Surrogate-model predictions for materials that may not exist.

crystal & symmetry & system & theory & VBM depth below vacuum [eV] \\
\hline
gallium rhodium oxide (GaRhO$_3$) & R3 & (10$\bar{1}$0) slab, from the bulk band edges & ML-HSE06 & 6.65 \\
ZnZrO3 & Pca21 & (120) surface, from the bulk band edges & ML-r²SCAN & 6.77 \\